{"compound": "trigonal P4HPbIO11", "space_group": "#143", "system": "F atom occupying an O lattice site (FO)", "method": "ML-HSE06", "remark": "further charges may be stable", "transition level above valence band (+1/0) [eV]": 2.83}
{"compound": "monoclinic BeAl2SiO6", "space_group": "#14", "system": "interstitial O (O_i)", "method": "ML-DD-RSH-CAM", "remark": "further charges may be stable", "transition level above valence band (+1/0) [eV]": 2.44}
{"compound": "tetragonal PdSe", "space_group": "#84", "system": "Cl atom occupying a Se lattice site (ClSe)", "method": "ML-HSE06", "remark": "further charges may be stable", "transition level above valence band (+1/0) [eV]": 0.68}
{"compound": "monoclinic Hf2RhIrAs2", "space_group": "#6", "system": "Si atom occupying an As lattice site (SiAs)", "method": "ML-r2SCAN with HSE06 band edges", "remark": "further charges may be stable", "transition level above valence band (+1/0) [eV]": 0.01}